Properties predicted by machine learning (not calculations).

Pt-Au-Zn compound PtAuZn4 in No. 12 | ML-r2SCAN | formation energy per atom: -0.32 eV/atom
film of RuB2 on 4H-SiC(000-1) | ML-r2SCAN | interface energy per unit area: 1.81 J m-2
non-crystalline TaInSnOx (Ta:In:Sn = 43:33:24) | ML-r2SCAN+rVV10 (remark: a learned potential made the glass) | dens.: 7.37 g/cm^3
Ir4ScB3 (iridium scandium boride) in No. 47, (010)-oriented surface | ML-r2SCAN | surface energy σ: 2.20 J m-2
1L PbI2 supported on PdBi2 | ML-r2SCAN+rVV10 | unrelaxed work of separation W_sep: 0.22 J m-2
Be3ZrO5 (beryllium zirconium oxide) in No. 4, point defect Ni_Be | ML-DD-RSH-CAM (remark: further charges may be stable) | (1+/0) charge transition level above the VBM: 2.53 eV
BaO(110) (rock salt type)–Ba(110) interface | ML-r2SCAN+rVV10 with HSE06 band edges | φBn: -0.15 eV
FrSbTeO6 in No. 145 | ML-r2SCAN | predicted Eg: 3.20 eV
film of Sc3RuC4 on Si(110), with interfacial Sb | ML-r2SCAN with HSE06 band edges (remark: this method failed a lab check) | φBn: 0.31 eV
amorphous Zn92Si8 oxide | ML-r2SCAN+rVV10 (remark: a learned potential made the glass) | dens.: 5.21 g/cm^3
V2O3(SeO4)2 in No. 15, point defect Si_V | ML-r2SCAN with HSE06 band edges (remark: further charges may be stable) | acceptor ionization energy (0/1-): 3.22 eV
tetragonal MgTa2O6(101) with a rhombohedral InSe(0001) overlayer | ML-r2SCAN+rVV10 (remark: this method failed a lab check) | work of interfacial separation: 0.27 J m-2